Crystal & Space group & Theory & Perceptual lightness L* \\
\hline
Ta$_{3}$Bi$_{2}$Te$_{5}$O$_{20}$ & No. 201 & ML-r²SCAN+rVV10 & 47.5 \\
Ba$_{2}$Ag$_{3}$S$_{4}$ & No. 72 & ML-DFT (r2SCAN) & 46.3 \\
BaIrAs & I41md & ML-DFT (r2SCAN) & 72.7 \\
Y$_{6}$Hf$_{9}$Ga$_{5}$Pt$_{60}$ & No. 221 & ML-DFT (r2SCAN) & 81.1 \\
WPd$_{2}$Pt$_{3}$ & No. 65 & ML-DFT (r2SCAN) & 85.0 \\
Ti5Pd4Cu & Pmmm & ML-DFT (r2SCAN) & 76.8 \\
Nb$_{4}$SiB$_{2}$P & No. 187 & ML-DFT (r2SCAN) & 75.3 \\
Lu$_{2}$Mg$_{2}$C & No. 166 & ML-DFT (r2SCAN) & 82.9 \\